Estimated by a model fitted to DFT

Task: estimate the ML-predicted HSE06 result for a complex of an Al_Ge substitution and a Ni atom at an interstitial site in diamond-cubic Ge (Fd-3m) (remark: shallow levels aren't counted).
Answer: ε(0/-1) − E_V 0.29 eV

Task: estimate the surrogate r2SCAN result for the interstitial As atom in the -1 charge state in diamond.
Answer: activation energy for migration 5.17 eV

Q: What does ML-estimated HSE06 give for O substituting for As with the Ni_i defect as its nearest neighbour in zinc-blende GaAs?
A: The binding energy with pair and constituents neutral is 0.57 eV.

Task: estimate the ML-HSE06 result for Y on the Al sublattice and substitutional S on the O site on neighbouring sites in theta-Al2O3 (remark: shallow levels aren't counted).
Answer: E(+1/0) − E_VBM 1.58 eV

Q: What does ML-predicted HSE06 give for Hf on the Zr sublattice with the Cu_Zr substitutional defect as its nearest neighbour in monoclinic ZrO2 (P21/c)?
A: The binding energy associated with Cu_Zr(-1) + Hf_Zr(0) → Cu_Zr–Hf_Zr(-1) is 0.07 eV.

Task: estimate the ML-predicted HSE06 result for a complex of Cu substituting for Hf and substitutional In on the Hf sublattice in monoclinic HfO2 (remark: shallow levels aren't counted).
Answer: transition level above valence band (-2/-3) 2.29 eV

Task: estimate the ML-predicted HSE06 result for S on the Si sublattice immediately neighbouring the Cd-on-Si substitution in silicon (remark: shallow levels aren't counted).
Answer: +1/0 ionization level above the VBM 0.18 eV

Task: estimate the ML-predicted HSE06 result for a vacancy left by a missing Ca atom immediately neighbouring the Ga_Ca substitutional defect in CaF2 (Fm-3m) (remark: shallow levels aren't counted).
Answer: transition level above valence band (+1/0) 1.36 eV

Q: What does estimated HSE06 give for Ga on Hf's site next to La on Hf's site in HfZrO4 (Pc) (an ordered alloy) (remark: shallow levels aren't counted)?
A: The transition level above valence band (-2/-4) is 5.46 eV.

Task: estimate the surrogate HSE06 result for interstitial potassium beside antimony in place of one silicon atom in α-quartz SiO2 (remark: shallow levels aren't counted).
Answer: ε(+2/0) − E_V 3.42 eV

Q: What does ML-r2SCAN give for interstitial Cr [+3] in SiGe (ordered zinc-blende)?
A: The long-range migration barrier is 1.28 eV.

Task: estimate the ML-estimated HSE06 result for a nearest-neighbor pair of interstitial Mn and Al in place of one Sn atom in rutile SnO2 (P42/mnm).
Answer: binding energy for E_F pinned at the valence band's top 1.25 eV